Estimated by a model fitted to DFT

We ran estimated hybrid DFT (HSE06) on an O self-interstitial adjacent to a Te substitutional on O in alpha-aluminum(III) oxide [R3̄c] (remark: shallow levels aren't counted) and found that its transition level above valence band (+1/0) is 2.49 eV.